According to ML-r2SCAN+rVV10 with HSE06 band edges, a KN₃ (001)/Si (111) junction, coincidence cell 4 has a ΔE_v (KN₃ relative to Si) of -2.1 eV.

According to ML-r2SCAN+rVV10 with HSE06 band edges, a CaWO₄ (001)/AlTaO₄ (001) junction has a ΔE_v (CaWO₄ relative to AlTaO₄) of -0.6 eV.

At the ML-r2SCAN+rVV10 with HSE06 band edges level, I41/a NbO2(100) on P-3m1 SrMg2Bi2(0001) shows a ΔE_v (NbO₂ relative to SrMg₂Bi₂) of -1.4 eV.

At the ML-r2SCAN+rVV10 with HSE06 band edges level, an ilmenite-type CaSnO₃ (011̄2)/Ag₂BaS₂ (0001) junction shows a ΔE_v (CaSnO₃ relative to Ag₂BaS₂) of -1.7 eV.

At the ML-r2SCAN+rVV10 with HSE06 band edges level, a hexagonal MoTe₂ (0001)/Zr₂N₂S (0001) junction shows a ΔE_v (MoTe₂ relative to Zr₂N₂S) of 0.4 eV.

According to ML-r2SCAN+rVV10 with HSE06 band edges, R-3m NaN3(01-12) on Immm K2PtS2(011) has a ΔE_v (NaN₃ relative to K₂PtS₂) of -1.9 eV.

According to ML-r2SCAN+rVV10 with HSE06 band edges, P42/mnm MgSb2O6(001) on I41/a HfGeO4(001) has a ΔE_v (MgSb₂O₆ relative to HfGeO₄) of 0.5 eV.

At the ML-r2SCAN+rVV10 with HSE06 band edges level, a NaF (100)/Cu₂ZnSiS₄ (010) junction shows a ΔE_v (NaF relative to Cu₂ZnSiS₄) of -3.4 eV.